Machine-learning estimates, not calculations

compound; functional; remark; W_sep [J m-2]
NiSb(10-10)/NaMgF3(010); estimated r2SCAN+rVV10; this method failed a lab check: work of separation; 0.2
Ag(100)/NbPd3(001); estimated r2SCAN+rVV10; -; 3
Im-3m Nb(110) on P4132 Mo3Al2C(100); estimated r2SCAN+rVV10; -; 4.7
AuSn4(010)/Ta5B6(010); estimated r2SCAN+rVV10; -; 2.2
Pnma Co2Si(100) on Pnma Ca2Si(001); estimated r2SCAN+rVV10; this method failed a lab check: work of separation; 2.7
LaSe(100)/cubic TaN(100); estimated r2SCAN+rVV10; -; 1.2
F-43m GaAs(100) on P63/mmc WSe2(0001); estimated r2SCAN+rVV10; -; 0.3
Fm-3m Al(111) on Fm-3m Ir2P(110); estimated r2SCAN+rVV10; -; 3.6